Estimated by a model fitted to DFT

Crystal & Functional & Separation work [J/m2] \\
\hline
Fm-3m Ir(110) on top of Fd-3m SrPd2(111) & ML-predicted r2SCAN+rVV10 & 3.01 \\